amorphous Si28Ga15Te57 by ML-r²SCAN+D3 (remark: a learned potential made the glass) → E_form -0.08 eV atom⁻¹